Surrogate-model predictions

{"compound": "zincblende Si0.5Ge0.5", "space_group": "F-43m", "system": "silver-gallium pair (Ag_{Ge}–Ga_{Si}), ordered alloy structure", "method": "estimated HSE06", "binding energy (positive if they attract) (Ag_Ge(-1) + Ga_Si(-1) → Ag_Ge–Ga_Si(-2)) [eV]": -0.05}
{"compound": "cubic Sc2O3", "space_group": "Ia-3", "system": "Ti on Sc's site next to Y on Sc's site", "method": "ML-estimated HSE06", "binding energy (positive if they attract) (Ti_Sc(-1) + Y_Sc(0) → Ti_Sc–Y_Sc(-1)) [eV]": 0.16}
{"compound": "tetragonal SrTiO3", "space_group": "I4/mcm", "system": "rhenium-tantalum pair (Re_{Ti}–Ta_{Ti})", "method": "ML-estimated HSE06", "binding energy (positive if they attract) (Fermi level at the host's own trapped hole's level) [eV]": -0.11}
{"compound": "anatase TiO2", "space_group": "I41/amd", "system": "Sc on Ti's site next to a vacancy of O", "method": "ML-estimated HSE06", "binding energy (positive if they attract) (Sc_Ti(-1) + v_O(+2) → Sc_Ti–v_O(+1)) [eV]": 0.1}